Estimates from a network trained on simulations

At the ML-r²SCAN with HSE06 band edges level, a Ti5Ge3/Si(001) Schottky contact (remark: this method failed a lab check) shows an E_c − E_F at the interface of 0.31 eV.
According to ML-r²SCAN+rVV10, the (201) surface of LaAg3Sn2 [C2/m] has a surface energy σ of 1.02 J m⁻².
At the ML-r²SCAN with HSE06 band edges level, the point defect Be_B in boron fluoride oxide [P4/nmm] (remark: further charges may be stable) shows an acceptor ionization energy (0/-1) of 2.66 eV.
At the ML model of a learned potential level, amorphous Sb99Ca1 oxynitride with 16% N shows a mass per unit volume of 4.97 g/cc.
At the ML-r²SCAN+rVV10 level, LaHg2InTe4 [I-42m] shows a heat of formation of -0.65 eV/atom.
At the ML-r²SCAN with HSE06's shift level, amorphous silver-silicon-selenium (47 at.% Ag, 45 at.% Si and 8 at.% Se) (remark: a learned potential made the glass; this method failed a lab check) shows a predicted Tauc gap energy E_T of 1.01 eV.
At the ML-DFT (r2SCAN) level, a (011) slab of Pt5 S4 [P2_1/c] shows a surface energy σ of 0.85 J m⁻².
According to ML-DFT (PBEsol), LaYHf2Rh2GeSi3 [P4mm] has a predicted band gap of 0.00 eV.